Estimates, from a fitted model

Columns: ML-estimated elastic stiffness constant C11 [gigapascals]; ML-estimated thermal conductivity [W/m·K]; ML-estimated enthalpy of formation ΔH_f [eV per atom]; ML-estimated bulk modulus K [GPa]; ML-estimated highest optical phonon frequency [cm⁻¹]
Y4MgAu (F-43m): 80 1.4 -0.41 55 207
AgBr0.98F0.02: 57 0.8 -0.52 39.5 96.9
Rh2TiSn: 270 6.1 -0.78 190 235
Mn2.43Y0.0188Fe0.4512Ca0.12Al1.98Si3O12: 310 4.3 -2.94 178 1010
Hf3TaMn8: 240 7.9 -0.22 158 317
Ho2Mn: 76 1.9 -0.09 47.4 178
Mn2O: 180 10 -1.16 117 476
CoCrIr: 400 33 -0.07 245 258